Estimates for ideal, clean interfaces

PdHg(101) deposited on GaF3(10-14) / estimated r²SCAN+rVV10 (remark: this method failed a lab check: work of separation) / ideal work of separation 0.59 J/m²
Ni3S2(10-11) deposited on YPt2(111) / estimated r²SCAN+rVV10 / ideal work of separation 2.6 J/m²
hexagonal Co(10-11) deposited on Zr(0001) / estimated r²SCAN+rVV10 / ideal work of separation 4.48 J/m²
YGe3(001) deposited on Ni3Sn4(001) / estimated r²SCAN+rVV10 / ideal work of separation 1.76 J/m²
Os(0001) deposited on BaHI(001) / estimated r²SCAN+rVV10 (remark: this method failed a lab check: work of separation) / ideal work of separation 0.63 J/m²
P213 PdGa(100) on Fm-3m TiN(100) / estimated r²SCAN+rVV10 / ideal work of separation 1.43 J/m²
Im-3m Ta(100) on Fm-3m GdSb(100) / estimated r²SCAN+rVV10 / ideal work of separation 2.71 J/m²
IrO2(110) deposited on NbB2(10-11) / estimated r²SCAN+rVV10 / ideal work of separation 2.83 J/m²
TiO(20-1) deposited on Ba3In2O6(001) / estimated r²SCAN+rVV10 (remark: this method failed a lab check: work of separation) / ideal work of separation 1.63 J/m²
HgIn(01-12) deposited on HfTe3(001) / estimated r²SCAN+rVV10 / ideal work of separation 0.67 J/m²
Pd3Sn(111) deposited on NbIr(100) / estimated r²SCAN+rVV10 / ideal work of separation 3.63 J/m²
Ta(110) on PtCoO2(11−20) (delafossite structure) / estimated r²SCAN+rVV10 (remark: this method has passed no lab check, and failed one on pairs that react) / ideal work of separation 4.36 J/m²
MoSi2(110) deposited on CaZn2P2(0001) / estimated r²SCAN+rVV10 (remark: this method failed a lab check: work of separation) / ideal work of separation 1.56 J/m²
CaTi2O4(021) deposited on Cu(111) / estimated r²SCAN+rVV10 / ideal work of separation 2.63 J/m²
Nb6C5(110) deposited on hexagonal CdSe(10-10) / estimated r²SCAN+rVV10 (remark: this method failed a lab check: work of separation) / ideal work of separation 1.69 J/m²
V5Si3(100) deposited on Ti4O5(001) / estimated r²SCAN+rVV10 / ideal work of separation 3.21 J/m²
Fm-3m Rh(111) on P42/mbc SeO2(100) / estimated r²SCAN+rVV10 (remark: this method failed a lab check: work of separation) / ideal work of separation 0.92 J/m²
ScSi(001) deposited on ThOS(001) / estimated r²SCAN+rVV10 (remark: this method failed a lab check: work of separation) / ideal work of separation 0.84 J/m²
LiPb(11-20) deposited on Si2N2O(110) / estimated r²SCAN+rVV10 (remark: this method failed a lab check: work of separation) / ideal work of separation 1.68 J/m²
WC(10-10) deposited on TbMg(100) / estimated r²SCAN+rVV10 / ideal work of separation 3.9 J/m²
ScPt(110) deposited on NiGe(001) / estimated r²SCAN+rVV10 / ideal work of separation 2.6 J/m²
SrO(100) deposited on Ca4As2O(001) / estimated r²SCAN+rVV10 / ideal work of separation 0.68 J/m²
V(110) deposited on HfN(100) / estimated r²SCAN+rVV10 / ideal work of separation 3.44 J/m²
ZrGe(110) deposited on MnPt(110) / estimated r²SCAN+rVV10 / ideal work of separation 2.88 J/m²